# Surrogate-model predictions for real and hypothetical materials

Q: What does ML-r²SCAN+rVV10 give for the 1L SnS2/Au (100) interface?
A: The unrelaxed work of adhesion is 0.76 J/m^2.

Q: What does ML-PBEsol give for V3AuN2 (P63/mmc, #194)?
A: The estimated VBM–CBM gap is 0.00 eV.

Task: estimate the ML-r²SCAN+rVV10 result for ordered Ba7.5Ca3.5Na2Al7As15 (P-1, #2) (at 300 kelvin).
Answer: kL (no isotope scattering) 0.97 W/(m K)

Task: estimate the ML-r2SCAN result for Y3Fe4Sn13 (Pm-3n, #223).
Answer: estimated VBM–CBM gap 0.00 eV

Task: estimate the ML-r2SCAN result for MoSi2 in contact with AlN (000-1).
Answer: interface energy 2.83 J/m^2

Task: estimate the ML-r²SCAN with HSE06 band edges result for Br-site Se (Se_Br) in Cu3P4S3Br3 (Pnma, #62) (remark: further charges may be stable).
Answer: (0/-) charge transition level above the VBM 1.32 eV

Q: What does ML-r²SCAN with HSE06 band edges give for a missing O atom (v_O) in InCrNbO7 (R-3, #148) (remark: further charges may be stable)?
A: The (0/-) charge transition level above the VBM is 3.25 eV.

Task: estimate the ML model of a learned potential result for amorphous Y52Si29Al19 oxide.
Answer: mass density ρm 4.06 g/cc

Q: What does ML-r2SCAN give for the Se5VMo5(001) surface (C2/m, #12)?
A: The vacuum work function is 4.71 eV.

Q: What does ML-r²SCAN+rVV10 with HSE06 band edges give for I4/mcm Ir3Si(101) on R-3 SbI3(01-12) (remark: this method failed a lab check)?
A: The electron injection barrier is 1.10 eV.

Q: What does ML-HSE06 give for GePo3S8 (Ia-3)?
A: The estimated VBM–CBM gap is 1.47 eV.

Q: What does ML-r²SCAN+rVV10 give for SrSn3S4 (Pmm2)?
A: The hole effective mass mp* is 0.225 m₀.

Q: What does ML-r2SCAN give for the Ta2Ir(110) surface (I4/mcm, #140)?
A: The vacuum work function is 4.08 eV.

Task: estimate the ML-HSE06 on a learned potential's paths result for N vacancy migration in AlHf3N5 (Cmcm, #63) (ion charge: 2, path: the easiest).
Answer: barrier height for migration 2.06 eV

Task: estimate the ML-r2SCAN result for the Ni2CoSnSbO8(100) surface (C2, #5).
Answer: IP 6.03 eV

Q: What does ML-r2SCAN give for Sr2SiO4 (Imm2, #44) (remark: without LO-TO splitting)?
A: The top zone-centre optical mode is 935 cm^-1.

Q: What does ML-r2SCAN give for LaRhAuAs3 (P21/m)?
A: The estimated VBM–CBM gap is 0.00 eV.

Task: estimate the ML-r²SCAN+rVV10 with HSE06 band edges result for Pnma LaFeO3(110) on I41/amd Mg2NF(101).
Answer: ΔEv (LaFeO3 relative to Mg2NF) -1.20 eV

Task: estimate the ML-r²SCAN+U result for K5Ce2F12 (C2/m, #12).
Answer: ΔHf -3.58 eV per atom

Task: estimate the ML model of the study of adsorption in HSE06+D4 (starting from r²SCAN+rVV10's structures) result for the BaGe2(01-13) surface (P-3m1, #164).
Answer: E_ads(O) from HSE06+D4 -0.88 eV

Task: estimate the ML-r²SCAN+rVV10 with HSE06 band edges result for tetragonal Cu2CdSnS4 (001) contacted by monoclinic TaAs2 (10-1) (remark: this method failed a lab check).
Answer: electron injection barrier 0.44 eV

Q: What does ML-PBEsol give for Ta4Nb4B5C5 (I4/m, #87)?
A: The resistivity ρ at 300 K is 22.9 μΩ·cm.

Task: estimate the ML-HSE06 result for amorphous As71Ta29 oxynitride with 37% N (remark: a learned potential made the glass).
Answer: estimated Eg including tail states 2.97 eV

Task: estimate the ML-r2SCAN result for a crystalline Pd3Al gate electrode on a-ZrO2, with 2 interfacial O atoms per nm² (remark: a learned potential made the glass; this method failed a lab check).
Answer: metal gate effective work function 4.82 eV